{"compound": "Cs2GeHgS4Se", "space_group": "#121", "system": "cesium diffusing interstitially, ion charge: 1, path: the easiest", "method": "ML-HSE06 on a learned potential's paths", "migration energy ΔEm [eV]": 0.16}
{"compound": "CdO5Ti2", "space_group": "#2", "system": "cadmium vacancy hopping, ion charge: 2, path: the easiest", "method": "ML-r²SCAN on a learned potential's paths", "migration energy ΔEm [eV]": 1.32}
{"compound": "BaO", "space_group": "#129", "system": "barium vacancy hopping, ion charge: 2, path: the easiest", "method": "ML-HSE06 on a learned potential's paths", "migration energy ΔEm [eV]": 0.99}
{"compound": "Ba4HfO6", "space_group": "#167", "system": "barium diffusing interstitially, ion charge: 2, path: the easiest", "method": "ML-r²SCAN on a learned potential's paths", "migration energy ΔEm [eV]": 0.42}
{"compound": "MoRe3", "space_group": "#194", "system": "rhenium vacancy hopping, path: the easiest", "method": "ML-r²SCAN on a learned potential's paths", "migration energy ΔEm [eV]": 1.89}
{"compound": "SnV3", "space_group": "#223", "system": "vanadium vacancy hopping, path: the easiest", "method": "ML-r²SCAN on a learned potential's paths", "migration energy ΔEm [eV]": 0.88}
{"compound": "C2IrV4", "space_group": "#63", "system": "vanadium vacancy hopping, path: the easiest", "method": "ML-r²SCAN on a learned potential's paths", "migration energy ΔEm [eV]": 2.29}
{"compound": "CaTiO3", "space_group": "R-3", "system": "Ca migration by the vacancy mechanism, charge: 2, path: the easiest", "method": "ML-HSE06 on a learned potential's paths", "migration energy ΔEm [eV]": 0.98}
{"compound": "B5Co5Zr3", "space_group": "#156", "system": "boron vacancy hopping, path: the easiest", "method": "ML-r²SCAN on a learned potential's paths", "migration energy ΔEm [eV]": 2.31}
{"compound": "CdGa2Te4", "space_group": "#82", "system": "tellurium diffusing interstitially, path: the easiest", "method": "ML-HSE06 on a learned potential's paths", "migration energy ΔEm [eV]": 0.39}
{"compound": "O5P2", "space_group": "#167", "system": "oxygen vacancy hopping, ion charge: -2, path: the easiest", "method": "ML-r²SCAN on a learned potential's paths", "migration energy ΔEm [eV]": 0.89}
{"compound": "CrNiO4", "space_group": "#13", "system": "oxygen vacancy hopping, ion charge: -2, path: the easiest", "method": "ML-HSE06 on a learned potential's paths", "migration energy ΔEm [eV]": 0.85}
{"compound": "Cs5Cu3F15Sr2", "space_group": "#221", "system": "fluorine vacancy hopping, ion charge: -1, path: the easiest", "method": "ML-HSE06 on a learned potential's paths", "migration energy ΔEm [eV]": 0.35}
{"compound": "As4Ga2MgSi", "space_group": "#31", "system": "magnesium diffusing interstitially, ion charge: 2, path: the easiest", "method": "ML-HSE06 on a learned potential's paths", "migration energy ΔEm [eV]": 0.54}
{"compound": "SeZn", "space_group": "#186", "system": "zinc vacancy hopping, ion charge: 2, path: the easiest", "method": "ML-r²SCAN on a learned potential's paths", "migration energy ΔEm [eV]": 1.17}
{"compound": "Zn2SiTe4", "space_group": "I-4", "system": "Si migration by the vacancy mechanism, charge: 1, path: the easiest", "method": "ML-HSE06 on a learned potential's paths", "migration energy ΔEm [eV]": 1.45}